Machine-learning estimates, not calculations

* 4H-carborundum (P63mc), vacancy-mediated W diffusion on the Si sublattice, q = +2: ML-predicted HSE06 hybrid DFT migration barrier 5.74 eV
* sphalerite zinc monoselenide, Li_Zn–Mo_Zn center: ML-predicted HSE06 hybrid DFT (remark: shallow levels aren't counted) (+1/0) charge transition level above the VBM 0.98 eV
* zinc-blende gallium monoarsenide (F-43m), V_Ga–F_i center: ML-estimated HSE06 hybrid DFT (remark: shallow levels aren't counted) (−2/−3) charge transition level above the VBM 1.17 eV
* β-trisilicon tetranitride (P63/m), Ta diffusing interstitially, q = +1: ML-predicted r2SCAN meta-GGA migration barrier 0.93 eV
* monoclinic zirconium(IV) oxide, Ba_Zr–Co_i center: ML-predicted HSE06 hybrid DFT complex binding energy for Ba_Zr (q = 0) + Co_i (q = +3) → (Ba_Zr–Co_i) (q = +3) (> 0 is attractive) 0.42 eV
* 2H-moly disulfide (P63/mmc), Al_Mo–In_Mo center: ML-predicted HSE06 hybrid DFT complex binding energy for Al_Mo (q = -1) + In_Mo (q = -1) → (Al_Mo–In_Mo) (q = -2) (> 0 is attractive) -0.16 eV
* hexagonal germanium(IV) oxide, F_O–K_i center: surrogate HSE06 hybrid DFT complex binding energy for F_O (q = +1) + K_i (q = +1) → (F_O–K_i) (q = +2) (> 0 is attractive) -0.46 eV
* tetragonal SrTiO3 (I4/mcm), Fe on Ti's site next to Hf on Sr's site: ML-HSE06 hybrid DFT complex binding energy for EF = Ev + Eg/2 (> 0 is attractive) 0.11 eV
* α-quartz SiO2 (P3221), N on O's site next to Y on Si's site: surrogate HSE06 hybrid DFT complex binding energy for N_O (q = +1) + Y_Si (q = +2) → (N_O–Y_Si) (q = +3) (> 0 is attractive) 3.13 eV
* zinc-blende ZnS (F-43m), Ge diffusing interstitially, q = -2: ML-predicted r2SCAN meta-GGA migration barrier 0.93 eV
* alpha-tin(II) oxide, Al_Sn–Be_i center: ML-estimated HSE06 hybrid DFT complex binding energy for neutral defects (> 0 is attractive) 1.28 eV
* HfZrO4 (Pc), Be on Hf's site next to C on O's site, an ordered alloy: surrogate HSE06 hybrid DFT complex binding energy for neutral defects (> 0 is attractive) 6.22 eV
* monoclinic HfO2 (P21/c), interstitial Fe next to interstitial H: estimated HSE06 hybrid DFT complex binding energy for Fermi level at the host's own trapped hole's level (> 0 is attractive) -1.2 eV
* wurtzite gallium mononitride (P63mc), Br_N–Sn_Ga center: ML-HSE06 hybrid DFT (remark: shallow levels aren't counted) (+3/+1) charge transition level above the VBM 2.16 eV
* wurtzite ZnO (P63mc), F on O's site next to interstitial Mn: estimated HSE06 hybrid DFT complex binding energy for F_O (q = +1) + Mn_i (q = +2) → (F_O–Mn_i) (q = +3) (> 0 is attractive) -1.04 eV
* orthorhombic disilicon dinitride oxide (Cmc21), I diffusing interstitially, q = -1: estimated r2SCAN meta-GGA migration barrier 0.8 eV
* zircon-type hafnium(IV) silicate (I41/amd), B diffusing interstitially, q = +1: ML-HSE06 hybrid DFT migration barrier 1.43 eV
* α-Al2O3 (R-3c), S on O's site next to Zr on Al's site: surrogate HSE06 hybrid DFT (remark: shallow levels aren't counted) (+5/+3) charge transition level above the VBM 0.2 eV
* h-boron nitride (P63/mmc), Ni_B–Si_N center: ML-predicted HSE06 hybrid DFT complex binding energy for Ni_B (q = -1) + Si_N (q = 0) → (Ni_B–Si_N) (q = -1) (> 0 is attractive) 2.93 eV
* rhombohedral lanthanum aluminium oxide, Nb_Al–Nb_La center: ML-predicted HSE06 hybrid DFT complex binding energy for neutral defects (> 0 is attractive) 0.65 eV
* rutile tin(IV) oxide (P42/mnm), Cd_Sn–Ta_Sn center: ML-HSE06 hybrid DFT (remark: shallow levels aren't counted) (0/−1) charge transition level above the VBM 0.85 eV
* Y3Al5O12 (Ia-3d), Fe migration by the interstitial mechanism, garnet, charge +1: ML-estimated r2SCAN meta-GGA migration barrier 0.51 eV
* Cu2O (Pn-3m), Nb on Cu's site next to Sr on Cu's site: ML-HSE06 hybrid DFT (remark: shallow levels aren't counted) (+3/+2) charge transition level above the VBM 0.58 eV
* β-Ga2O3 (C2/m), Fe on Ga's site next to Te on O's site: estimated HSE06 hybrid DFT (remark: shallow levels aren't counted) (+1/0) charge transition level above the VBM 1.76 eV